Predictions of a model fitted to DFT for materials that may not exist (not simulated directly)

According to ML-r²SCAN, the Na₂BeSiSe₄ (1 1 1) surface [#15] has a surface energy of 0.27 J/m2.

According to ML-r²SCAN, the (1 1 2) facet of titanium zirconium nitride Ti₃ZrN₂ [#12] has a surface energy of 1.97 J/m2.

At the ML-r²SCAN level, the (1 1 0) facet of strontium tantalum hydride Sr₂Ta₄H₁₃ [#216] shows a surface energy of 0.97 J/m2.

At the ML-r2SCAN+rVV10 level, the (11-20) facet of aluminum oxide AlO [#186] shows a surface energy of 1.54 J/m2.

At the ML-r2SCAN+rVV10 level, the (210) surface of Mg2SnSe4 [Pnma] shows a surface energy of 0.54 J/m2.

At the ML-r²SCAN level, the (100) surface of PtSnO4 [Pnma] shows a surface energy of 0.73 J/m2.

According to ML-r2SCAN+rVV10, the (1 0 1) facet of cadmium aluminum sulfide CdAl₂S₄ [#7] has a surface energy of 0.68 J/m2.

At the ML-r²SCAN level, the (0 1 2) facet of tungsten carbide W₂C [#70] shows a surface energy of 2.93 J/m2.